Surrogate-model predictions

estimated HSE06 run on low quartz (silicon dioxide), C–Ba defect pair (C_i–Ba_Si) (remark: shallow levels aren't counted) finished: transition level above valence band (-2/-4) = 7.04 eV
estimated HSE06 run on zinc-blende Si0.5Ge0.5, Cu–Sn defect pair (Cu_i–Sn_Ge), chemically ordered alloy finished: binding energy (positive if they attract) (Sn_Ge(0) + Cu_i(-1) → Sn_Ge–Cu_i(-1)) = 0.12 eV
ML-r2SCAN run on α-quartz germania (space group P3121, no. 152), Bi diffusing interstitially, q=+3 finished: migration barrier = 0.86 eV
ML-HSE06 run on Si2N2O (disilicon dinitride oxide) (space group Cmc21, no. 36), Zn–S defect pair (Zn_Si–S_N) finished: binding energy (positive if they attract) (S_N(-1) + Zn_Si(-2) → S_N–Zn_Si(-3)) = -0.43 eV
ML-estimated HSE06 run on 2H-MoS2 (space group P63/mmc), Ta on Mo's site next to Zn on Mo's site finished: binding energy (positive if they attract) (between neutral defects) = 0.33 eV
ML-HSE06 run on 4H-silicon carbide, Cr–Be defect pair (Cr_i–Be_Si) (remark: shallow levels aren't counted) finished: transition level above valence band (+1/0) = 0.53 eV
estimated HSE06 run on wurtzite AlN (space group P63mc), interstitial N next to interstitial Na finished: binding energy (positive if they attract) (N_i(+1) + Na_i(+1) → N_i–Na_i(+2)) = -0.47 eV
surrogate HSE06 run on GaN (gallium(III) nitride), N–Be defect pair (N_i–Be_Ga) finished: binding energy (positive if they attract) (Fermi level at the conduction band's bottom) = 0.34 eV
surrogate HSE06 run on 2H-tungsten diselenide, Ti–Ta defect pair (Ti_W–Ta_W) (remark: shallow levels aren't counted) finished: transition level above valence band (-2/-3) = 1.17 eV
surrogate HSE06 run on 2H-WS2 (space group P63/mmc), N on S's site next to interstitial Li finished: binding energy (positive if they attract) (between neutral defects) = 2.2 eV
estimated HSE06 run on monoclinic gallium(III) oxide, C–Ti defect pair (C_i–Ti_Ga) finished: binding energy (positive if they attract) (between neutral defects) = 0.34 eV
ML-HSE06 run on Si (silicon), Li–Li defect pair (Li_i–Li_i) finished: binding energy (positive if they attract) (between neutral defects) = -0.03 eV
surrogate HSE06 run on cubic yttria (space group Ia-3, no. 206), Sn–As defect pair (Sn_Y–As_Y) finished: binding energy (positive if they attract) (As_Y(0) + Sn_Y(-1) → As_Y–Sn_Y(-1)) = 0.72 eV
ML-predicted HSE06 run on BN (boron nitride) (space group F-43m, no. 216), F–P defect pair (F_i–P_N) finished: binding energy (positive if they attract) (Fermi level at mid-gap) = 0.22 eV
ML-predicted HSE06 run on ordered Hf0.5Zr0.5O2 (space group Pc, no. 7), S–N defect pair (S_O–N_O), chemically ordered alloy finished: binding energy (positive if they attract) (N_O(+3) + S_O(+4) → N_O–S_O(+7)) = 0.37 eV
ML-estimated HSE06 run on β-silicon nitride, vacancy–Lu defect pair (Vac_N–Lu_Si) (remark: shallow levels aren't counted) finished: transition level above valence band (-2/-3) = 5.71 eV
estimated r2SCAN run on GaP (gallium(III) phosphide), Re diffusing interstitially, q=+1 finished: migration barrier = 1.13 eV
ML-estimated HSE06 run on monoclinic zirconium dioxide, Cu–Ag defect pair (Cu_i–Ag_Zr) (remark: shallow levels aren't counted) finished: transition level above valence band (-1/-2) = 3.19 eV
ML-estimated HSE06 run on ZnSe (zinc(II) selenide), Te–P defect pair (Te_Se–P_Zn) finished: binding energy (positive if they attract) (Fermi level at the conduction band's bottom) = 0.49 eV
surrogate HSE06 run on monoclinic hafnia (space group P21/c, no. 14), O–vacancy defect pair (O_i–Vac_Hf) (remark: shallow levels aren't counted) finished: transition level below conduction band (0/-2) = 3.71 eV
ML-estimated HSE06 run on anatase (titania), P–C defect pair (P_O–C_Ti) finished: binding energy (positive if they attract) (between neutral defects) = 2.05 eV
ML-predicted HSE06 run on cubic scandia, O–O defect pair (O_Sc–O_Sc) finished: binding energy (positive if they attract) (between neutral defects) = 1.89 eV
surrogate HSE06 run on ZnTe (zinc telluride), H–C defect pair (H_i–C_i) finished: binding energy (positive if they attract) (Fermi level at mid-gap) = 1.38 eV
ML-r2SCAN run on zircon-type ZrSiO4 (space group I41/amd, no. 141), Sn diffusing interstitially, q=+2 finished: migration barrier = 0.73 eV